# ML estimates for real and hypothetical materials

With ML-r2SCAN, we obtain for BaRu2Zn3 (P6/mmm) a localised surface plasmon Q factor (−ε1/ε2) for 633 nm light of 0.25. Calculations on Ca2SrS3 (Immm) with ML-r2SCAN yield a r2SCAN band gap without spin-orbit coupling of 2.79 eV.